None of the values below was calculated or measured; each is a machine-learned estimate of what the named method would yield. Some random noise has been added.

When N on Ge's site next to Zr on Ge's site in zinc-blende SiGe (F-43m, an ordered alloy) is treated with surrogate HSE, the binding energy (positive if they attract) (between neutral defects) is 2.1 eV.
Surrogate HSE puts the incremental binding energy (separate cluster and interstitial minus the combined complex, all neutral) for a single Pd interstitial trapped by a cluster of three B substituted next to a vacancy in diamond cubic Si at 3.22 eV.
Next is a nearest-neighbor Br_Si–Au_i pair in silicon, where surrogate HSE puts the binding energy Eb (neutral pair from neutral constituents, positive means attraction) at about 2.1 eV.
Our surrogate HSE estimate of the E_b (neutral pair from neutral constituents, positive if bound) for a defect pair of interstitial vanadium and interstitial Li in zinc-blende Si0.5Ge0.5 (ordered alloy phase) is 1.0 eV.
